Neural-network predictions for possibly hypothetical materials.

Task: estimate the ML model of a dielectric-dependent hybrid with spin–orbit coupling result for BiAl0.25Sc0.75O3/PbSnO3 on LaInO3(001) (remark: this method failed a lab check).
Answer: barrier height for electrons going from the first layer to the second layer -0.37 eV

Q: What does an ML model of a dielectric-dependent hybrid with spin–orbit coupling give for the interface of Pb<sub>0.5</sub>Ba<sub>0.5</sub>HfO<sub>3</sub> with LaScO<sub>3</sub> grown on KTaO<sub>3</sub>(001) (remark: this method failed a lab check)?
A: The barrier height for electrons going from the first layer to the second layer is 1.94 eV.

Q: What does an ML model of a dielectric-dependent hybrid with spin–orbit coupling give for LaAl0.25In0.75O3/La0.5Bi0.5Al0.25Sc0.75O3 on PbTiO3(001) (remark: this method failed a lab check)?
A: The barrier height for electrons going from the first layer to the second layer is -1.09 eV.

Q: What does an ML model of a dielectric-dependent hybrid with spin–orbit coupling give for the interface of Pb<sub>0.5</sub>Ba<sub>0.5</sub>TiO<sub>3</sub> with Na<sub>0.5</sub>K<sub>0.5</sub>TaO<sub>3</sub> grown on Ba<sub>0.5</sub>Pb<sub>0.5</sub>SnO<sub>3</sub>(001) (remark: this method failed a lab check)?
A: The barrier height for electrons going from the first layer to the second layer is 0.40 eV.

Q: What does an ML model of a dielectric-dependent hybrid with spin–orbit coupling give for the interface of β-Al<sub>0.25</sub>In<sub>0.25</sub>Ga<sub>1.5</sub>O<sub>3</sub> with β-Al<sub>1.25</sub>In<sub>0.5</sub>Ga<sub>0.25</sub>O<sub>3</sub> grown on β-AlGaO<sub>3</sub>(010) (remark: this method failed a lab check)?
A: The barrier height for electrons going from the first layer to the second layer is 0.38 eV.

Task: estimate the ML model of a dielectric-dependent hybrid with spin–orbit coupling result for the interface of Na<sub>0.5</sub>K<sub>0.5</sub>TaO<sub>3</sub> with LaIn<sub>0.25</sub>Al<sub>0.75</sub>O<sub>3</sub> grown on LaAl<sub>0.5</sub>Ga<sub>0.5</sub>O<sub>3</sub>(001) (remark: this method failed a lab check).
Answer: barrier height for electrons going from the first layer to the second layer 2.45 eV

Q: What does an ML model of a dielectric-dependent hybrid with spin–orbit coupling give for the interface of Sr<sub>0.5</sub>Ba<sub>0.5</sub>HfO<sub>3</sub> with BaTi<sub>0.75</sub>Sn<sub>0.25</sub>O<sub>3</sub> grown on PbHfO<sub>3</sub>(001) (remark: this method failed a lab check)?
A: The barrier height for electrons going from the first layer to the second layer is -2.12 eV.

Task: estimate the ML model of a dielectric-dependent hybrid with spin–orbit coupling result for Sr0.5Pb0.5Zr0.75Ti0.25O3/SrHf0.75Sn0.25O3 on Y0.5Bi0.5LuO3(001) (remark: this method failed a lab check).
Answer: barrier height for electrons going from the first layer to the second layer 1.79 eV